According to ML-r²SCAN+U, tetragonal In1 O12 Rb4 U3 [I4/mmm, tetragonal] has a hole effective mass m<sub>p</sub>* of 19.3 m₀. According to ML-DFT (r2SCAN), orthorhombic B2 H8 Li1 Na1 [Cmc2<sub>1</sub>, orthorhombic] has a hole effective mass m<sub>p</sub>* of 3.7 m₀. At the ML-r²SCAN+U+rVV10 level, trigonal F1 I1 O1 [P3m1, trigonal] shows a hole effective mass m<sub>p</sub>* of 1.65 m₀. At the ML-DFT (r2SCAN) level, K2Re3Se6 [C2/c] shows a hole effective mass m<sub>p</sub>* of 1.45 m₀. According to ML-DFT (r2SCAN), orthorhombic Cl6 Na4 Pb1 [Cmcm, orthorhombic] has a hole effective mass m<sub>p</sub>* of 2.95 m₀. At the ML-DFT (r2SCAN) level, orthorhombic Ca27 O10 Po2 S15 [Immm, orthorhombic] shows a hole effective mass m<sub>p</sub>* of 0.94 m₀. According to ML-r²SCAN+rVV10, averaged at 300 K, rhombohedral Cd1 Sb2 Se4 [R-3m, rhombohedral] has an avg. m<sub>h</sub>* of 0.43 m₀. According to ML-DFT (r2SCAN), hexagonal As1 La1 O6 Si1 [P-6c2, hexagonal] has a hole effective mass m<sub>p</sub>* of 2.93 m₀. According to ML-r²SCAN+rVV10, monoclinic Cl2 O1 Zr1 [P2<sub>1</sub>, monoclinic] has a hole effective mass m<sub>p</sub>* of 2.94 m₀. At the ML-r²SCAN+rVV10 level, monoclinic Br1 Eu1 H4 O8 P2 [P2<sub>1</sub>/c, monoclinic] shows a hole effective mass m<sub>p</sub>* of 11.4 m₀. At the ML-r²SCAN+rVV10 level, Mg2TeI2 [R-3m] shows a hole effective mass m<sub>p</sub>* of 1.02 m₀. At the ML-r²SCAN+rVV10 level, monoclinic Cl1 H1 I1 Tl1 [Cm, monoclinic] shows a hole effective mass m<sub>p</sub>* of 0.86 m₀.